Calculated results with some random noise added

Calculations on the 1NN complex of the Nb_Hf substitutional defect with an empty O lattice site in monoclinic HfO2 (space group P21/c) with approximate HSE06 yield a transition level above valence band (+3/+2) of 3.12 eV. With approximate HSE06, we obtain for a missing O atom beside the Al vacancy in alpha-Al2O3 (space group R-3c) (remark: v_Al can rearrange into a lower defect) an energy lowering upon pairing, v_Al(-2) + v_O(+2) → v_Al–v_O(0) of 3.26 eV. With approximate HSE06, we obtain for an extra, interstitial F atom beside Mg at a Si site in 4H-SiC a pair binding energy at total charge 0 of 2.49 eV. Calculations on Ta in place of one Hf atom beside Al at a Hf site in Hf0.5Zr0.5O2 in hafnia's polar orthorhombic form, with Hf and Zr in alternate (001) planes with approximate HSE06 (remark: some electrons of Al_Hf–Ta_Hf(-5) may be the host's own; Al_Hf–Ta_Hf(-5) may not be converged; some electrons of Ta_Hf(-4) may be the host's own) yield an energy gain upon Al_Hf(-1) + Ta_Hf(-4) → Al_Hf–Ta_Hf(-5) of -0.33 eV. Calculations on a H_i interstitial beside a vacant Si site in diamond cubic Si (space group Fd-3m) with approximate HSE06 yield a defect-pair binding energy for v_Si(-1) + H_i(+1) → v_Si–H_i(0) of 2.35 eV. With approximate HSE06, we obtain for the first-neighbour pair formed by a single Zr atom replacing Si and a single S atom replacing O in α-quartz SiO2 (remark: the host may rearrange around S_O–Zr_Si(+2)) a thermodynamic charge transition level (+2/+1) from the valence band of 1.08 eV.